# Neural-network predictions for known or invented materials

| compound | symmetry | system | method | remark | result |
|---|---|---|---|---|---|
| La4Ru3Al16 | P4/mmm, No. 123 | - | ML-r2SCAN | - | rigidity modulus 61 GPa |
| InAs0.625P0.375/GaP on GaAs(001) | - | - | ML-HSE06+SOC | this method failed a lab check | CBO (GaP relative to InAs0.625P0.375) 0.47 eV |
| BaLa2Se4 | Fd-3m, No. 227 | - | ML-r2SCAN | - | electronic dielectric constant 4.99 |
| Ag2F(01-11) contact on InF3(01-12) | - | - | ML-r2SCAN+rVV10 with HSE06 band edges | this method failed a lab check | Schottky barrier height for electrons 0.86 eV |
| BaSn4O9 | C2/c, No. 15 | (100)-oriented surface, from the bulk band edges | ML-r2SCAN | - | ionization potential (IP) 6.64 eV |
| glassy Si0.45In0.32Al0.23O1.725 | - | - | ML-r2SCAN+rVV10 | a learned potential made the glass | E 89 GPa |
| In0.5625Ga0.4375P/Al0.3125Ga0.6875P on GaAs(001) | - | - | ML-HSE06+SOC | this method failed a lab check | VBO (In0.5625Ga0.4375P relative to Al0.3125Ga0.6875P) 0.02 eV |
| Li9GeSb3Te7S4 | Pm | (10-2) surface | ML-r2SCAN | - | specific surface energy 0.23 J m⁻² |